Surrogate-model predictions

[surrogate r²SCAN+rVV10] P4/nmm NdOBr(001)/Fm-3m LiF(100) junction: interface separation energy = 0.21 J/m2
[surrogate r²SCAN+rVV10] Fd-3m TiW(100) [bcc (100)] on P63/mmc TiSe(10-10): interface separation energy = 2.41 J/m2
[surrogate r²SCAN+rVV10] C2/c MgGeO3(11-1)/Fm-3m Na2O(111) junction: interface separation energy = 1.26 J/m2
[surrogate r²SCAN+rVV10] Pm-3m ZrRu(100)/Fm-3m Au(100) junction: interface separation energy = 3.92 J/m2
[surrogate r²SCAN+rVV10] Fm-3m VN(100)/Pm-3m RuAl(110) junction: interface separation energy = 2.89 J/m2
[surrogate r²SCAN+rVV10] Fm-3m TiC(100) on Pm-3m NbRh3(110): interface separation energy = 3.26 J/m2
[surrogate r²SCAN+rVV10] film of V(110) on Bi2O3(010) (remark: this method failed a lab check: a work of adhesion's change between two substrates): work of interfacial separation per unit area = 2.23 J/m2
[surrogate r²SCAN+rVV10] Fm-3m Pt(100) on Fm-3m ScSe(100): interface separation energy = 3.68 J/m2
[surrogate r²SCAN+rVV10] P63/mcm Zr5Al3C(0001) on F-43m GaAs(111)A (remark: this method failed a lab check: work of separation): interface separation energy = 2.87 J/m2
[surrogate r²SCAN+rVV10] P4_2/mnm MoO2(101)/R-3m Sr3V2O8(01-12) junction (remark: this method failed a lab check: work of separation): interface separation energy = 1.16 J/m2
[surrogate r²SCAN+rVV10] P6_3/mmc PdTe(10-10)/P6_3/mcm Zr5Si3(10-10) junction: interface separation energy = 2.56 J/m2
[surrogate r²SCAN+rVV10] Cmcm Pd3S(001)/P2_1/m MoTe2(001) junction: interface separation energy = 1.28 J/m2
[surrogate r²SCAN+rVV10] P4_2/mnm MoO2(101)/R-3 CaSnO3(0001) junction (remark: this method failed a lab check: work of separation): interface separation energy = 0.93 J/m2
[surrogate r²SCAN+rVV10] I4/mmm In(001)/P-31m CdAs2O6(10-12) junction (remark: this method failed a lab check: work of separation): interface separation energy = 1.47 J/m2
[surrogate r²SCAN+rVV10] P6_3/mmc VP(10-10)/F-43m CuI(110) junction (remark: this method failed a lab check: work of separation): interface separation energy = 0.95 J/m2
[surrogate r²SCAN+rVV10] P6/mmm NbAu2(11-20)/P6/mmm YSi2(11-20) junction: interface separation energy = 2.64 J/m2
[surrogate r²SCAN+rVV10] Pa-3 PtP2(110) on Pbam Bi2Al4O9(010): interface separation energy = 0.76 J/m2
[surrogate r²SCAN+rVV10] Fd-3m ZnAl2O4(110)/Pm-3m CsCl(110) junction: interface separation energy = 0.6 J/m2
[surrogate r²SCAN+rVV10] Fm-3m Au(111)/P4_2/mnm Ti2N(210) junction: interface separation energy = 3.36 J/m2
[surrogate r²SCAN+rVV10] I4/mmm Pt2Si(101)/Cmcm AgCuS(100) junction (remark: this method failed a lab check: work of separation): interface separation energy = 1.54 J/m2
[surrogate r²SCAN+rVV10] I4/mmm HfH2(101)/Pm-3m PaIr3(110) junction: interface separation energy = 3.93 J/m2
[surrogate r²SCAN+rVV10] Fm-3m NbC(100)/P-43m Cu3VSe4(110) junction (remark: this method failed a lab check: work of separation): interface separation energy = 1.01 J/m2
[surrogate r²SCAN+rVV10] P21/m PbTi3O7(001) on F-43m AlP(111)A: interface separation energy = 1.84 J/m2
[surrogate r²SCAN+rVV10] Pnma NiGe(101)/Fm-3m Cu(110) junction: interface separation energy = 3.19 J/m2